{"formula": "Na2As", "sg": "P-62m, hexagonal", "xc": "ML-DFT (r2SCAN)", "direction-averaged coefficient of linear thermal expansion (CLTE) at 300 K [×10⁻⁶ K⁻¹]": 29.0}
{"formula": "Al2Si2O7", "sg": "C2/c, monoclinic", "xc": "ML-DFT (r2SCAN)", "direction-averaged coefficient of linear thermal expansion (CLTE) at 300 K [×10⁻⁶ K⁻¹]": 2.0}
{"formula": "Pd4Ag7Al4Y2", "sg": "P4/mmm, tetragonal", "xc": "ML-r²SCAN, quasi-harmonic to first order", "mean linear thermal expansion coefficient at 300 K from r2SCAN [×10⁻⁶ K⁻¹]": 15.7}
{"formula": "V2Fe3", "sg": "Pm, monoclinic", "xc": "ML-r²SCAN, quasi-harmonic to first order", "mean linear thermal expansion coefficient at 300 K from r2SCAN [×10⁻⁶ K⁻¹]": 10.2}
{"formula": "CoMo", "sg": "I4/mmm, tetragonal", "xc": "ML-r²SCAN, quasi-harmonic to first order", "mean linear thermal expansion coefficient at 300 K from r2SCAN [×10⁻⁶ K⁻¹]": 7.8}
{"formula": "NaTbSe2", "sg": "I41/amd", "xc": "ML-DFT (r2SCAN)", "direction-averaged coefficient of linear thermal expansion (CLTE) at 300 K [×10⁻⁶ K⁻¹]": 17.2}
{"formula": "Se3ZrB8", "sg": "P3121, trigonal", "xc": "ML-r²SCAN, quasi-harmonic to first order", "mean linear thermal expansion coefficient at 300 K from r2SCAN [×10⁻⁶ K⁻¹]": 6.5}
{"formula": "PtLu2Si2", "sg": "C2/m, monoclinic", "xc": "ML-DFT (r2SCAN)", "direction-averaged coefficient of linear thermal expansion (CLTE) at 300 K [×10⁻⁶ K⁻¹]": 9.7}
{"formula": "Mn12Yb2P7", "sg": "P-6, hexagonal", "xc": "ML-r²SCAN, quasi-harmonic to first order", "mean linear thermal expansion coefficient at 300 K from r2SCAN [×10⁻⁶ K⁻¹]": 15.1}
{"formula": "Ta3Sc2LaBa3O15", "sg": "R-3m, rhombohedral", "xc": "ML-DFT (r2SCAN)", "direction-averaged coefficient of linear thermal expansion (CLTE) at 300 K [×10⁻⁶ K⁻¹]": 8.8}
{"formula": "GaLi3P2", "sg": "Ibam, orthorhombic", "xc": "ML-r²SCAN, quasi-harmonic to first order", "mean linear thermal expansion coefficient at 300 K from r2SCAN [×10⁻⁶ K⁻¹]": 24.1}
{"formula": "SrCa2Ni", "sg": "C2/m", "xc": "ML-r²SCAN, quasi-harmonic to first order", "mean linear thermal expansion coefficient at 300 K from r2SCAN [×10⁻⁶ K⁻¹]": 18.5}
{"formula": "ZnIr2W", "sg": "P4/mmm, tetragonal", "xc": "ML-DFT (r2SCAN)", "direction-averaged coefficient of linear thermal expansion (CLTE) at 300 K [×10⁻⁶ K⁻¹]": 7.8}
{"formula": "Be7Ti3Si2", "sg": "C2, monoclinic", "xc": "ML-r²SCAN, quasi-harmonic to first order", "mean linear thermal expansion coefficient at 300 K from r2SCAN [×10⁻⁶ K⁻¹]": 8.9}
{"formula": "GeSi2S6", "sg": "C2, monoclinic", "xc": "ML-r²SCAN, quasi-harmonic to first order", "mean linear thermal expansion coefficient at 300 K from r2SCAN [×10⁻⁶ K⁻¹]": 10.3}
{"formula": "Sn4CuHf18Ho2O45", "sg": "P1, triclinic", "xc": "ML-DFT (r2SCAN)", "direction-averaged coefficient of linear thermal expansion (CLTE) at 300 K [×10⁻⁶ K⁻¹]": 6.5}